Surrogate-model predictions

tetragonal ZrO2, Ge(i) with charge 0 | ML-estimated HSE06 | energy barrier for diffusion (excluding formation) 1.21 eV